bilayer AcSe was studied in ML-r2SCAN+rVV10 (remark: this method failed a lab check), where its work of separation equals 0.346 J m⁻².